Estimated by a model fitted to DFT

- Cmc2$_{1}$ Gd$_{3}$GaO$_{6}$ (110)/Fm$\bar{3}$m SrF$_{2}$ (111) interface: ML-estimated r2SCAN+rVV10 work of separation 0.93 J/m²
- P6$_{3}$/mmc Ta$_{2}$AlC (0001)/Fd$\bar{3}$m HfW$_{2}$ (111) interface: ML-estimated r2SCAN+rVV10 work of separation 6.74 J/m²
- P6$_{3}$/mmc Ti$_{2}$AlN (10$\bar{1}$0)/Fm$\bar{3}$m Cu (111) interface: ML-estimated r2SCAN+rVV10 work of separation 2.11 J/m²
- P$\bar{3}$m1 Sb$_{2}$Te (0001)/P$\bar{3}$m1 MgCl$_{2}$ (0001) interface: ML-estimated r2SCAN+rVV10 (remark: this method failed a lab check: work of separation) work of separation 0.18 J/m²
- I4/mmm Pt$_{2}$Si (100)/Fm$\bar{3}$m AgBr (100) interface: ML-estimated r2SCAN+rVV10 (remark: this method failed a lab check: work of separation) work of separation 1.22 J/m²
- Pm$\bar{3}$m YZn (110)/Fm$\bar{3}$m TiC (100) interface: ML-estimated r2SCAN+rVV10 work of separation 2.56 J/m²
- Pm$\bar{3}$m YPt$_{3}$ (111)/Fm$\bar{3}$m K$_{2}$Te (111) interface: ML-estimated r2SCAN+rVV10 (remark: this method failed a lab check: work of separation) work of separation 0.91 J/m²
- Imm2 Cu$_{2}$GeTe$_{3}$ (121)/P4$_{2}$/mnm V$_{8}$N (100) interface: ML-estimated r2SCAN+rVV10 work of separation 3.1 J/m²
- I4/mcm Zr$_{2}$Ni (110)/P6/mmm ZrB$_{2}$ (10$\bar{1}$1) interface: ML-estimated r2SCAN+rVV10 work of separation 4.02 J/m²
- Fd$\bar{3}$m YNi$_{2}$ (110)/Pm$\bar{3}$n Nb$_{3}$Te (110) interface: ML-estimated r2SCAN+rVV10 work of separation 4.63 J/m²
- Pm$\bar{3}$n V$_{3}$Ge (111)/Fm$\bar{3}$m K$_{2}$PdCl$_{6}$ (111) interface: ML-estimated r2SCAN+rVV10 (remark: this method failed a lab check: work of separation) work of separation 2.37 J/m²
- C2/m Ni3Sn4(20-1) on Fm-3m Ca(100): ML-estimated r2SCAN+rVV10 work of separation 2.15 J/m²
- Pnma Co$_{2}$Si (100)/Fm$\bar{3}$m Ag (110) interface: ML-estimated r2SCAN+rVV10 work of separation 2.59 J/m²
- I41/amd Sn(101) on I4/mmm Sr2TiO4(110): ML-estimated r2SCAN+rVV10 (remark: this method failed a lab check: work of separation) work of separation 0.58 J/m²
- P2$_{1}$/c As$_{2}$Se$_{3}$ (010)/Pmna PdP$_{2}$O$_{6}$ (010) interface: ML-estimated r2SCAN+rVV10 work of separation 0.32 J/m²
- Pm-3m TmAu(100) on Cmcm Fe3Al2Si4(010): ML-estimated r2SCAN+rVV10 work of separation 3.32 J/m²
- Pmmn Cu$_{3}$Ge (001)/P6$_{3}$mc CdS (10$\bar{1}$0) interface: ML-estimated r2SCAN+rVV10 (remark: this method failed a lab check: work of separation) work of separation 1.06 J/m²
- I4/mcm Pt$_{3}$Ge (211)/P4/mmm Ca$_{3}$BN$_{3}$ (110) interface: ML-estimated r2SCAN+rVV10 (remark: this method failed a lab check: work of separation) work of separation 1.84 J/m²
- Pm-3m TbMg(111) on Pbcn W2C(010): ML-estimated r2SCAN+rVV10 work of separation 3.93 J/m²
- P6$_{3}$/mmc Ti$_{2}$GaN (0001)/Cmc2$_{1}$ MoP$_{2}$ (111) interface: ML-estimated r2SCAN+rVV10 work of separation 4.44 J/m²
- W (110) on top of Bi$_{2}$O$_{3}$ ($\bar{1}$01): ML-estimated r2SCAN+rVV10 (remark: this method failed a lab check: a work of adhesion's change between two substrates) work of separation 2.14 J/m²
- Fm$\bar{3}$m LaH$_{2}$ (111)/R$\bar{3}$m GaGeTe (0001) interface: ML-estimated r2SCAN+rVV10 (remark: this method failed a lab check: work of separation) work of separation 0.96 J/m²
- P6$_{3}$/mmc Ho (10$\bar{1}$0)/P6$_{3}$/mmc TaS$_{2}$ (0001) interface: ML-estimated r2SCAN+rVV10 work of separation 3.06 J/m²
- P6/mmm VB2(10-11) on R-3c TeO3(11-20): ML-estimated r2SCAN+rVV10 (remark: this method failed a lab check: work of separation) work of separation 4.6 J/m²